Properties predicted by machine learning for materials that may not exist (not first-principles results):

Within ML-r2SCAN+rVV10, amorphous 70La₂O₃·30Al₂O₃ (remark: a learned potential made the glass) is found to have an energy of formation from the elements of -3.58 eV/atom. a-In₀.₇₉Ti₀.₂₁O₁.₀₇N₀.₃₅₇ was studied in ML-r2SCAN+rVV10 (remark: a learned potential made the glass), where its energy of formation from the elements equals -1.77 eV/atom. Within ML-r2SCAN+rVV10, a-Al₀.₅₈B₀.₂₃Si₀.₁₉O₁.₃₂₄N₀.₁₈₁ (remark: a learned potential made the glass) is found to have an energy of formation from the elements of -2.74 eV/atom. amorphous C36B33N22Si9 at 2.542 g/cm³ was studied in ML-r2SCAN+rVV10 (remark: a learned potential made the glass), where its energy of formation from the elements equals -0.14 eV/atom. Within ML-r2SCAN, amorphous Fe₆₇Hf₁₄Zr₆Si₁₃ alloy (remark: a learned potential made the glass) is found to have an energy of formation from the elements of -0.10 eV/atom. Within ML-r2SCAN+rVV10, amorphous Zn61Al35In4 oxide (remark: a learned potential made the glass) is found to have an energy of formation from the elements of -2.21 eV/atom. amorphous Hf64Ta27W9 oxide was studied in ML-r2SCAN+rVV10 (remark: a learned potential made the glass), where its energy of formation from the elements equals -3.36 eV/atom. Within ML-r2SCAN, amorphous Fe60B35Ga5 (remark: a learned potential made the glass) is found to have an energy of formation from the elements of -0.02 eV/atom. amorphous Ta77Nb17Bi6 oxide was studied in ML-r2SCAN+rVV10 (remark: a learned potential made the glass), where its energy of formation from the elements equals -2.93 eV/atom. Within ML-r2SCAN+rVV10, a-Al₁₀Te₆₅S₂₅ (remark: a learned potential made the glass) is found to have an energy of formation from the elements of -0.13 eV/atom. amorphous Al90C10 oxide was studied in ML-r2SCAN+rVV10 (remark: a learned potential made the glass), where its energy of formation from the elements equals -3.12 eV/atom. Within ML-r2SCAN+rVV10, amorphous Mg44Nb33Ni23 oxynitride with 13% N (remark: a learned potential made the glass) is found to have an energy of formation from the elements of -2.47 eV/atom. Within ML-r2SCAN+rVV10, amorphous Zn55Si22Mg12W11 oxide (remark: a learned potential made the glass) is found to have an energy of formation from the elements of -2.22 eV/atom. amorphous Hf91Si4Zr3Ta2 oxide was studied in ML-r2SCAN+rVV10 (remark: a learned potential made the glass), where its energy of formation from the elements equals -3.69 eV/atom. Within ML-r2SCAN+rVV10, amorphous 29In₂O₃·32.3GeO₂·21.9ZnO·16.8SnO₂ (remark: a learned potential made the glass) is found to have an energy of formation from the elements of -1.75 eV/atom. amorphous 50.4Al₂O₃·27.1CaO·22.6SiO₂ was studied in ML-r2SCAN+rVV10 (remark: a learned potential made the glass), where its energy of formation from the elements equals -3.23 eV/atom.